A machine-learned model estimated all of the following values to approximate the stated functional; they are not calculations or measurements. Some random noise has been added.

For the nearest-neighbour configuration of the Hf-on-Ge substitution and the As-on-Ge substitution in SiGe (remark: all defects neutral), ML-estimated HSE06 gives the binding energy as 1.0 eV.
In the ML-estimated HSE06 description of the nearest-neighbour pair of Ru at a site normally held by Ge and the Mn interstitial in SiGe, the complex binding energy (sum of the two neutral formation energies minus that of the neutral pair) is about 1.7 eV.
In this work, the pair binding energy (neutral charge states, negative if unbound) for the nearest-neighbour configuration of the B interstitial and the Ti_i defect in Si (Fd-3m) at the ML-estimated HSE06 level is about 2.1 eV.
Question: For the first-neighbour pair formed by Pt at a site normally held by Ge and F at an interstitial site in SiGe, ordered as zinc blende (the real alloy is random) (remark: all defects neutral), what is the pair binding energy in ML-estimated HSE06? Answer: about 0.6 eV.
What does ML-estimated HSE06 give for the trapping energy (energy released when the neutral cluster binds one more neutral interstitial) of the defect in Si (Fd-3m) made by adding the Fe_i defect to a vacant site bordered by two Al in substitutional positions? about 2.22 eV.
Our ML-estimated HSE06 estimate of the binding energy (drop in energy from two distant neutral defects to one neutral pair) for Cu at an interstitial site and Ru substituting for Ge side by side in SiGe is 1.7 eV.
With exchange and correlation described by ML-estimated HSE06, the interstitial trapping energy (energy before capture minus energy after, neutral charge states throughout) for an extra C atom between lattice sites bound to a complex of one vacancy and one N on adjoining lattice sites in silicon is 4.6 eV.
System: the first-neighbour pair formed by one Pd atom in an interstitial position and the Ta interstitial in germanium; functional: ML-estimated HSE06; defect-pair binding energy (all species neutral, positive for attraction): 0.83 eV.
